Estimated by a model fitted to DFT

At the estimated r2SCAN+rVV10 level, TaC (100)/LaCu2 (0001) shows a work of separation (WoS) of 2.26 J/m2.
According to estimated r2SCAN+rVV10, P-3m1 Zr5Te6(11-20) on Pm-3n Mo3Ga(100) has a work of separation (WoS) of 3 J/m2.